Estimates from a network trained on simulations for known or invented materials.

| crystal | space group | case | method | E$_f$ [eV] |
|---|---|---|---|---|
| As$_2$O$_{13}$Pb$_8$ | C2/m, #12 | neutral vacancy on the As sublattice (V$_{As}$), As-rich | ML-r²SCAN | 8.06 |